Within ML-HSE06, SeF₉Li (space group P6₃) is found to have an estimated band gap of 5.38 eV.